Approximate values from a learned model for materials that may not exist

Calculations on B2SiO5 (Pnma) with ML-r²SCAN yield a mean lattice thermal conductivity with one isotope of each element at 300 K by the Boltzmann equation in r2SCAN of 14.5 W/(m K).
Calculations on tin monoxide (SnO) (Pnma, #62) (temperature: 300) with ML-r2SCAN+rVV10 yield a mean lattice thermal conductivity with one isotope of each element at 300 K by the Boltzmann equation in r2SCAN of 7.5 W/(m K).
Calculations on KTl3U2S6 (C2/m, #12) (temp. 300 K) with ML-r2SCAN+rVV10 yield an isotopically pure lattice thermal conductivity of 0.95 W/(m K).
With ML-r2SCAN+rVV10, we obtain for HgCd2BeTe4 (P3) (at 300 K) an isotopically pure lattice thermal conductivity of 1.46 W/(m K).
Calculations on Zn2AuInSe4 (I-42m, #121) (temperature: 300) with ML-r²SCAN yield a mean lattice thermal conductivity with one isotope of each element at 300 K by the Boltzmann equation in r2SCAN of 0.91 W/(m K).
With ML-r²SCAN, we obtain for Tl2Ag2TiS4 (P42/mcm, #132) a mean lattice thermal conductivity with one isotope of each element at 300 K by the Boltzmann equation in r2SCAN of 0.36 W/(m K).
With ML-r2SCAN+rVV10, we obtain for Na2Zn3Sb2P (P-3m1, #164) (temp. 300 K) an isotopically pure lattice thermal conductivity of 1.78 W/(m K).
With ML-r²SCAN, we obtain for Zn4Mg3Si3O13 (P-43n, #218) (temperature: 300) a mean lattice thermal conductivity with one isotope of each element at 300 K by the Boltzmann equation in r2SCAN of 12.2 W/(m K).
Calculations on RbLuSe2 (R-3m) (at 300 K) with ML-r2SCAN+rVV10 yield an isotopically pure lattice thermal conductivity of 3.7 W/(m K).
With ML-r²SCAN, we obtain for TlAgHfS3 (P21/m) a mean lattice thermal conductivity with one isotope of each element at 300 K by the Boltzmann equation in r2SCAN of 0.79 W/(m K).
With ML-r²SCAN, we obtain for strontium fluoride (SrF2) (Fm-3m, #225) a mean lattice thermal conductivity with one isotope of each element at 300 K by the Boltzmann equation in r2SCAN of 10.0 W/(m K).
With ML-r2SCAN+U, we obtain for monocalcium aluminate (CaAl2O4) (Cmcm, #63) (temp. 300 K) an isotopically pure lattice thermal conductivity of 9.7 W/(m K).
With ML-r2SCAN+U+rVV10, we obtain for LiMnCl3 (C2/m, #12) (temp. 300 K) an isotopically pure lattice thermal conductivity of 1.84 W/(m K).
With ML-r²SCAN, we obtain for Lu2MgZnTe5 (Cmc21, #36) (temp. 300 K) an isotopically pure lattice thermal conductivity of 1.41 W/(m K).
Calculations on PbHfO4 (Cmmm) (at 300 K) with ML-r2SCAN+U yield an isotopically pure lattice thermal conductivity of 21.1 W/(m K).
Calculations on Sr2Al4SiO11 (C2/m, #12) (temp. 300 K) with ML-r²SCAN yield an isotopically pure lattice thermal conductivity of 3.7 W/(m K).
Calculations on SrLaNdSe4 (I-42d) (at 300 K) with ML-r2SCAN+rVV10 yield an isotopically pure lattice thermal conductivity of 1.42 W/(m K).
With ML-r²SCAN, we obtain for Hf3GeO8 (P-43m) a mean lattice thermal conductivity with one isotope of each element at 300 K by the Boltzmann equation in r2SCAN of 7.3 W/(m K).
Calculations on CaMnOS (Cmc21, #36) (temp. 300 K) with ML-r²SCAN yield an isotopically pure lattice thermal conductivity of 5.2 W/(m K).
Calculations on Fe2(HAsO3)3 (P21/c, #14) (temp. 300 K) with ML-r2SCAN+U yield an isotopically pure lattice thermal conductivity of 2.38 W/(m K).
Calculations on Ag3ScGeO5 (P-1) (at 300 K) with ML-r2SCAN+U yield an isotopically pure lattice thermal conductivity of 2.57 W/(m K).
With ML-r²SCAN, we obtain for BaSbF5 (P-1) (at 300 K) an isotopically pure lattice thermal conductivity of 0.95 W/(m K).
Calculations on CsAlSiSe4 (Pna21, #33) (temp. 300 K) with ML-r²SCAN yield an isotopically pure lattice thermal conductivity of 0.64 W/(m K).
With ML-r2SCAN+rVV10, we obtain for CdCaSn2P4 (I-4) a mean lattice thermal conductivity with one isotope of each element at 300 K by the Boltzmann equation in r2SCAN of 3.11 W/(m K).